Learned estimates of DFT results for possibly hypothetical materials:

- CrNiO2 (P21/m, #11): ML-r²SCAN (remark: without LO-TO splitting) maximum zone-center phonon frequency (no LO-TO splitting) 655 cm-1